According to ML-DFT (r2SCAN), a-SiO₂/a-HfO₂ (oxide layer: 50% Cs + 50% V) (remark: a learned potential made the glass; this method failed a lab check; the HfO2 is largely crystalline) has a threshold shift of -1.273 V.

According to ML-DFT (r2SCAN), amorphous SiO2/HfO2 with an oxide layer of 75% Po and 25% Rb (remark: a learned potential made the glass; this method failed a lab check; the HfO2 is largely crystalline) has a threshold shift of -1.218 V.

According to ML-DFT (r2SCAN), a-SiO₂/a-HfO₂ (oxide layer: 50% In + 50% Sr) (remark: a learned potential made the glass; this method failed a lab check; the HfO2 is largely crystalline) has a threshold shift of -0.776 V.

At the ML-DFT (r2SCAN) level, a-SiO₂/a-HfO₂ (oxide layer: 50% Sc + 50% Ti) (remark: a learned potential made the glass; this method failed a lab check; the HfO2 is largely crystalline) shows a threshold shift of -0.070 V.